Estimates, from a fitted model

Each compound, then its ML-estimated band gap [electronvolts]
Zn0.65Fe0.35S (zinc iron sulfide) is 2.07
Rb3La0.99Ce0.01P2O8 is 7.41
Te2WO6 is 3.06
Cs0.9Rb0.1Cl is 7.96
Ga0.22Sb1.78Se0.3 is 0.51
Li2Al2SiO6 is 7.85
AgAl0.1Ga0.9O2 is 2.62
AlInSb2 is 1.09